Predictions of a model fitted to DFT (not simulated directly).

When HfFeO2 [P-4m2, tetragonal] is calculated with ML-r²SCAN, the intrinsic resistivity at 300 K is 35.9 μΩ-cm.
We ran ML-r²SCAN on Sc7TaTi6N11 [P-42m, tetragonal] and found that its intrinsic resistivity at 300 K is 39.9 μΩ-cm.
We ran ML-GGA-PBEsol on Ti4Rh3Ir [P4/mmm, tetragonal] and found that its intrinsic resistivity at 300 K is 30.8 μΩ-cm.
We ran ML-PBEsol with spin–orbit coupling on HfZr3C4 [Pm-3m, cubic] and found that its intrinsic resistivity at 300 K is 17.1 μΩ-cm.
When Co2ZnSn4 [R-3m, rhombohedral] is calculated with ML-r²SCAN, the intrinsic resistivity at 300 K is 18.3 μΩ-cm.
We ran ML-PBEsol with spin–orbit coupling on Zr2AsSe [R3m, rhombohedral] and found that its intrinsic resistivity at 300 K is 51 μΩ-cm.
When Pt2CuGa3 [R-3c] is calculated with ML-GGA-PBEsol, the intrinsic resistivity at 300 K is 14.4 μΩ-cm.
We ran ML-r²SCAN on MoTa [Pmma, orthorhombic] and found that its intrinsic resistivity at 300 K is 8.7 μΩ-cm.
When Sc3ZrN4 [P6_3/mmc, hexagonal] is calculated with ML-GGA-PBEsol, the intrinsic resistivity at 300 K is 27.2 μΩ-cm.
We ran ML-PBEsol with spin–orbit coupling on Pd2PtCu4 [P-1, triclinic] and found that its intrinsic resistivity at 300 K is 5.0 μΩ-cm.
We ran ML-r²SCAN on RbPd5As3 [Cmcm, orthorhombic] and found that its intrinsic resistivity at 300 K is 79 μΩ-cm.
We ran ML-r²SCAN on CaAuAl2 [Cmcm, orthorhombic] and found that its intrinsic resistivity at 300 K is 13.8 μΩ-cm.
When NiCu3Al2 [Cmmm] is calculated with ML-r²SCAN, the intrinsic resistivity at 300 K is 6.7 μΩ-cm.
When Ba2Pt2Au [C2/c] is calculated with ML-GGA-PBEsol, the intrinsic resistivity at 300 K is 41.9 μΩ-cm.
We ran ML-r²SCAN on TlCaPd2Sb2 [P-3m1, trigonal] and found that its intrinsic resistivity at 300 K is 31.5 μΩ-cm.
We ran ML-r²SCAN on Ca3PdHf3 [Imm2] and found that its intrinsic resistivity at 300 K is 76 μΩ-cm.
We ran ML-r²SCAN on NaZr2Sc3TeS4 [Cmmm] and found that its intrinsic resistivity at 300 K is 72 μΩ-cm.
We ran ML-r²SCAN on Ti3Ru4Si [P4/mmm, tetragonal] and found that its intrinsic resistivity at 300 K is 13.4 μΩ-cm.
When Cs3Pd7 [Cmmm] is calculated with ML-GGA-PBEsol, the intrinsic resistivity at 300 K is 60 μΩ-cm.
When CsMgAl7Zn12Ag [Imm2, orthorhombic] is calculated with ML-r²SCAN, the intrinsic resistivity at 300 K is 19.7 μΩ-cm.
When ErMgZn [I4/mmm] is calculated with ML-r²SCAN, the intrinsic resistivity at 300 K is 26.4 μΩ-cm.
When CaY2Ag3 [P-3m1, trigonal] is calculated with ML-r²SCAN, the intrinsic resistivity at 300 K is 32.2 μΩ-cm.
When MoIr2 [Pmmn, orthorhombic] is calculated with ML-PBEsol with spin–orbit coupling, the intrinsic resistivity at 300 K is 18.8 μΩ-cm.
We ran ML-r²SCAN on GaCo4Sb7Au4 [P2_1/m, monoclinic] and found that its intrinsic resistivity at 300 K is 38.0 μΩ-cm.